Estimates for ideal, clean interfaces

We ran ML-r2SCAN+rVV10 on Sc2C(0001) [P-3m1]/AlAsO4(0001) [P3121] (remark: this method failed a lab check: work of separation) and found that its work of separation is 4.27 J/m².
We ran ML-r2SCAN+rVV10 on Bi(0001) [R-3m]/TiGa3(001) [I4/mmm] and found that its work of separation is 1.12 J/m².
When Ti6O(0001) [P-31c]/SrS2(001) [I4/mcm] is calculated with ML-r2SCAN+rVV10 (remark: this method failed a lab check: work of separation), the work of separation is 3.58 J/m².
When GaSb(100) [F-43m]/ZnGa2O4(100) [Fd-3m] is calculated with ML-r2SCAN+rVV10, the work of separation is 1.66 J/m².